Properties predicted by machine learning (not simulated directly):

Calculations on Fe4BiO5 (Immm) with ML-r2SCAN+rVV10 yield a Young's modulus of 113 GPa.
With ML-r2SCAN, we obtain for Mg2Ca2Sb2O (I4/mmm) an electronic polarisability of 26.4 Å³ per formula unit.
Calculations on ordered TlIn0.5Ga0.5Se3 (Pmn21) with ML-r2SCAN+rVV10 yield a zero point energy of 22.4 meV/atom.
With ML-r2SCAN+rVV10, we obtain for C5H6AgBrN4O6 (P-1) a distance to the next valence band of 0.045 eV.
Calculations on YMg3Nb4B8 (P6/mmm) with ML-r2SCAN yield a states at the Fermi level of 0.255 per eV per atom.
Calculations on Y3Bi2P (Fm-3m) with ML-r2SCAN+rVV10 yield a bulk over shear modulus of 1.61.
Calculations on ZrMo2O6 (P42/mnm) with ML-r2SCAN yield a resistivity times mean free path along worst axis of 185 ×10⁻¹⁶ Ω m².
With ML-r2SCAN, we obtain for Al3SiSb2 (Pmmm) a width of hyperbolic range of 0.139 eV.